Machine-learned estimates follow: all values approximate what the named method would give, and none is a calculation or measurement. Some random noise has been added.

In ML-HSE06, the binding energy (neutral pair relative to its separate neutral parts, positive if bound) associated with Be at a site normally held by Si in the first coordination shell of the Si vacancy in SiGe, ordered as zinc blende (the real alloy is random) is 0.6 eV.
Estimated binding energy of the added interstitial for silicon containing one Ni atom in an interstitial position attached to the B2V cluster (remark: all defects neutral) (ML-HSE06): 3.2 eV.
Turning to the 1NN complex of Re substituting for Si with a single Sc interstitial in silicon, the ML-HSE06 pairing energy (isolated neutral defects minus neutral pair, positive if bound) amounts to about 1.9 eV.
For a system consisting of a cluster of one Ge and two Al substituted next to a vacancy in silicon (remark: all defects neutral), the ML-HSE06 total cluster binding energy is 2.67 eV.
We consider one O atom in an interstitial position added to a vacancy with two C on neighbouring lattice sites in Ge (Fd-3m), for which the ML-HSE06 trap binding energy (last interstitial only, all species neutral, positive if trapped) is 2.2 eV.
Within ML-HSE06, the defect binding energy (pair and separate parts all uncharged, positive means bound) for Se substituting for Ge and the vanadium interstitial in adjacent positions in the germanium lattice comes to 1.3 eV.
We report the ML-HSE06 vacancy-dopant cluster binding energy (amount by which the neutral cluster lies below all its isolated neutral parts) for a dopant-vacancy complex of composition In2SV in Si (Fd-3m) as 6.35 eV.
Based on ML-HSE06, the complex binding energy (sum of the two neutral formation energies minus that of the neutral pair) for a complex of F occupying one Si site and substitutional Hf on the Si site at nearest-neighbour separation in SiGe, ordered as zinc blende (the real alloy is random) is estimated at 1.68 eV.
If ML-HSE06 is used for the 1NN complex of one Hf atom in place of a host Si atom with Bi occupying one Ge site in SiGe, ordered as zinc blende (the real alloy is random), the resulting binding energy (cost of moving the two defects far apart, all species neutral) is about 1.34 eV.
With the ML-HSE06 functional, the binding energy (drop in energy from two distant neutral defects to one neutral pair) for the 1NN complex of the Cl_i defect with a single Ba atom replacing Ge in Ge (Fd-3m) works out to 1.8 eV.
Modelling interstitial Mn attached to the N3V cluster in germanium with ML-HSE06, one finds that the trapping energy (energy released when the neutral cluster binds one more neutral interstitial) is 1.9 eV.
Q: What is the ML-HSE06 complex binding energy (sum of the two neutral formation energies minus that of the neutral pair) for a defect pair in Ge with the Na interstitial next to Ti at an interstitial site? A: about 0.8 eV.
The table lists the ML-HSE06 interstitial-to-cluster binding energy for interstitial Na added to the dopant-decorated vacancy ZnV in germanium (remark: all defects neutral) as 1.9 eV.
The ML-HSE06 number for the binding energy (separated minus paired, all defects neutral) of interstitial Ag in the first coordination shell of the Hf interstitial in silicon is about 0.6 eV.
The value we adopt for the ML-HSE06 neutral-pair binding energy of substitutional Sn on the Si site and the Ni_i defect on neighbouring sites in Si is 0.02 eV.
